ZrSiTe3Se (Cmc21, orthorhombic) / ML-r2SCAN + spin-orbit coupling / conduction-electron spin splitting 0.8 meV
C7H6FNO (Cm, monoclinic) / ML-r2SCAN + spin-orbit coupling / conduction-electron spin splitting 0.0 meV
Cs4Be15Mo7Ru2O40 (P1, triclinic) / ML-r2SCAN + spin-orbit coupling / conduction-electron spin splitting 0.9 meV
Zn2ScSb(OH)12 (P-3) / ML-r2SCAN + spin-orbit coupling / conduction-electron spin splitting 0.0 meV
GdOS (Cmce, orthorhombic) / ML-r2SCAN + spin-orbit coupling / conduction-electron spin splitting 0.0 meV
FrAuSe2 (P4/mbm, tetragonal) / ML-r2SCAN + spin-orbit coupling / conduction-electron spin splitting 0.0 meV
KZnSiO2(BO3) (P2, monoclinic) / ML-r2SCAN + spin-orbit coupling / conduction-electron spin splitting 0.0 meV
Ca4OF6 (P42/nmc, tetragonal) / ML-r2SCAN + spin-orbit coupling / conduction-electron spin splitting 0.0 meV
Y2GeI8 (C2/m, monoclinic) / ML-r2SCAN + spin-orbit coupling / conduction-electron spin splitting 0.0 meV
K6Se2S (C2/m, monoclinic) / ML-r2SCAN + spin-orbit coupling / conduction-electron spin splitting 0.0 meV
C9H10AgNbO3 (P21) / ML-r2SCAN + spin-orbit coupling / conduction-electron spin splitting 0.3 meV
C13H13NO2P (P21, monoclinic) / ML-r2SCAN + spin-orbit coupling / conduction-electron spin splitting 0.0 meV
CsAlSb (C2/m, monoclinic) / ML-r2SCAN + spin-orbit coupling / conduction-electron spin splitting 0.0 meV
AgMg2ScS4 (R3m, rhombohedral) / ML-r2SCAN + spin-orbit coupling / conduction-electron spin splitting 0.1 meV
Rb2Cu2TiSe4 (P21/c, monoclinic) / ML-r2SCAN + spin-orbit coupling / conduction-electron spin splitting 0.0 meV
C14H14Cu2Br2N4 (P-1, triclinic) / ML-r2SCAN + spin-orbit coupling / conduction-electron spin splitting 0.0 meV